# Predictions of a model fitted to DFT for materials that may not exist

Ti6ScZr5N12 (space group I-4m2, No. 119) by ML-r2SCAN -> shear modulus 176 GPa
Ti3PdC (space group Pm-3m), Pd and Ti on each other's sites, charge: 0 by ML-r2SCAN -> antisite pair formation energy (nearby sites) 2.80 eV
Zr2Ti3Sn3N(100) (space group Cmc21, No. 36) by ML-r2SCAN -> γ_surf 1.37 J m⁻²
In0.0625Al0.3125Ga0.625N/InxAl1−xN (x = 0.375) heterostructure, (0001) orientation, at the in-plane lattice constant of GaN by ML-HSE06 + SOC (remark: this method failed a lab check) -> valence-band edge of In0.0625Al0.3125Ga0.625N above that of In0.375Al0.625N -0.22 eV